Provenance: each value below was estimated by a machine-learned model emulating the named method, and none was calculated or measured. Some random noise has been added.

Checked the ML-estimated HSE neutral-interstitial binding energy for a vacancy decorated with four Be on adjacent substitutional sites in Si after capturing the Cl interstitial and got about 5.85 eV.
The ML-estimated r²SCAN value of the energy of segregation (dopant at the optimal interface site minus dopant in the semiconductor) for interstitial Ti at the junction of amorphous lanthanum oxide and silicon(001) (remark: an idealized interface; a learned potential made the glass) is -2.64 eV.
What does ML-estimated HSE give for the complex binding energy (neutral pair from neutral constituents, energy cost of separating the pair) of a pair made of S on the O site and F on the O site in Si2N2O (No. 36)? about 0.4 eV.
Method: ML-estimated HSE; property: binding energy of the complex (neutral defects, isolated defects minus complex); structure: a pair made of interstitial platinum and substitutional fluorine (Ptᵢ–F_Si) in diamond cubic Si (Fd3̄m); value: about 3.2 eV.
The ML-estimated r²SCAN value of the minimum segregation energy (interface minus semiconductor interior, at the most favourable site) for Ni at an interstitial site at the plane of contact between V3B2 and silicon(111) (remark: an idealized interface) is about -1.97 eV.
Question: For niobium(110)/tantalum hemicarbide (0001) with O at an areal density of 12.0 nm^-2 between film and substrate (remark: not checked against measurements), what is the work of separation (relaxed, with the impurity staying on whichever surface gives the lower energy) in ML-estimated r²SCAN? Answer: 1.9 J/m2.
In ML-estimated HSE, the binding energy (drop in energy from two distant neutral defects to one neutral pair) associated with the first-neighbour pair formed by an extra Mo atom on the monolayer and an extra Hf atom on the monolayer in monolayer tungsten disulfide is 1.28 eV.
With exchange and correlation described by ML-estimated r²SCAN+rVV10, the relaxed work of separation (cost per unit area of detaching the film, with the impurity on the more favourable face) for an overlayer of indium(101) on tellurium dioxide (101) with 9.3e14 atoms/cm² of B at the buried interface (remark: this method failed a lab check: a work of adhesion's change between two substrates) is 0.28 J/m2.
At the ML-estimated HSE level, the binding energy (positive if they attract) (between neutral defects) for Zn on Y's site next to interstitial W in cubic Y2O3 (Ia-3) is 5.6 eV.
The ML-estimated r²SCAN result for the interfacial dopant segregation energy of one Mg atom in place of a host Si atom at the plane of contact between amorphous Zn0.7Zr0.3O1.3 and silicon(001) (remark: an idealized interface; a learned potential made the glass) is -1.7 eV.
Within the ML-estimated HSE approximation, the binding energy (positive if they attract) (between neutral defects) for the silver–hydrogen complex (Ag(Ge)–H(Ge)) in zincblende SiGe (ordered alloy phase) takes the value about 1.5 eV.
In the ML-estimated r²SCAN description of the niobium-germanium (A15)/SiGe(110) heterointerface hosting In at a site normally held by Si (remark: an idealized interface), the segregation energy (dopant energy at the best interface site minus that inside the semiconductor) is about -0.67 eV.
When the complex formed by substitutional bromine and the boron interstitial in Si-I is treated with ML-estimated HSE, the binding energy E_b (neutral pair from neutral constituents, positive if bound) is 3.54 eV.
ML-estimated HSE | the cobalt–strontium complex (Co_Si–Sr_Si) in zinc-blende SiGe (an ordered alloy) | pairing energy (isolated defects minus complex) for neutral pair from neutral constituents | 1.3 eV
Next is titanium in an interstitial position neighboring carbon in an interstitial position in bixbyite indium oxide (Ia3̄), where ML-estimated HSE puts the binding energy (positive if they attract) (between neutral defects) at 2.1 eV.
For a substitutional rhenium impurity next to carbon in an interstitial position in germanium (Ge), the association energy (neutral defects, energy cost of separating the pair) expected from ML-estimated HSE is 2.18 eV.
The predicted binding energy (neutral pair from neutral constituents, positive means attraction) for a substitutional Pt impurity at the Zr site neighboring Co in an interstitial position (Pt(Zr)–Co(i)) in zircon (ZrSiO4), using ML-estimated HSE, is 5.1 eV.
